formula & symmetry & method & hydrostatic bulk modulus [GPa] \\
\hline
ZnPtTeO₆ & P3̄1c & ML-r²SCAN & 142 \\
La₂Ir₄Sn₃Sb & P4̄m2 & ML-r²SCAN & 138 \\
Cs2P2Se6 & P21/m & ML-r²SCAN & 11 \\
Sn4Ag3Au & P4mm & ML-r²SCAN & 70 \\
ordered Cs₀.₂₅K₀.₇₅Si₀.₂₅Ge₀.₇₅ & Cmmm & ML-r²SCAN & 16 \\
Hf₂Cu₂PS₅ & Immm & ML-r²SCAN & 81 \\
CuCd₂InS₄ & Cm & ML-r²SCAN & 62 \\
Mg₃Zr₁₂Hf & P4/mmm & ML-r²SCAN & 83 \\